Surrogate-model predictions

Calculations on a vacancy on the Zn site next to a Na atom at an interstitial site in zinc-blende ZnTe with ML-predicted HSE06 (remark: shallow levels aren't counted) yield a transition level above valence band (0/-1) of 0.1 eV.

Calculations on the F-on-O substitution next to Ca occupying one La site in hexagonal La2O3 (P-3m1) with ML-HSE06 yield a binding energy (positive if they attract) (Ca_La(-1) + F_O(+1) → Ca_La–F_O(0)) of 0.29 eV.

Calculations on W occupying one Hf site immediately neighbouring a vacant Hf site in polar orthorhombic HfO2 with surrogate HSE06 (remark: shallow levels aren't counted) yield a 0/-2 thermodynamic level (from VBM) of 1.54 eV.

With ML-HSE06, we obtain for the 1NN complex of the Cu_Zn substitutional defect with one Cu atom in place of a host Zn atom in wurtzite ZnO (remark: shallow levels aren't counted) an energy of the 0/-1 transition above the valence band top of 2.5 eV.

Calculations on a complex of interstitial vanadium and As replacing N in wurtzite GaN with estimated HSE06 yield a binding energy (positive if they attract) (As_N(0) + vanadium_i(0) → As_N–vanadium_i(0)) of 0.45 eV.

With estimated HSE06, we obtain for the S_O substitutional defect with one Hf atom in place of a host Al atom as its nearest neighbour in theta-Al2O3 (C2/m) (remark: shallow levels aren't counted) a thermodynamic +3/+1 level above the valence band of 0.79 eV.

Calculations on an Y_In substitution paired with a P vacancy in zinc-blende InP with ML-HSE06 yield a pair binding energy at total charge +3 of 0.04 eV.

With estimated HSE06, we obtain for the C_N-Mg_B complex in c-BN a complex binding energy, C_N(+1) + Mg_B(+1) → C_N–Mg_B(+2) of 1.57 eV.

With ML-predicted r2SCAN, we obtain for Nb on the Si site paired with a Si vacancy in TiSi2 (C54) a migration enthalpy of 1.49 eV.

With estimated HSE06, we obtain for a nearest-neighbor pair of a W_In substitution and Ti in place of one In atom in bixbyite In2O3 a binding energy associated with Ti_In(+1) + W_In(+3) + e⁻ → Ti_In–W_In(+3) of -0.51 eV.

Calculations on a niobium atom occupying a tungsten site beside fluorine in place of one selenium atom in 2H-WSe2 (P63/mmc) with ML-predicted HSE06 (remark: shallow levels aren't counted) yield a depth of the 0/-1 level below the CBM of 0.12 eV.

Calculations on an extra Fe atom between lattice sites next to one N atom in place of a host O atom in β-Ga2O3 with surrogate HSE06 (remark: shallow levels aren't counted) yield a ε(+2/+1) above the valence band maximum of 1.39 eV.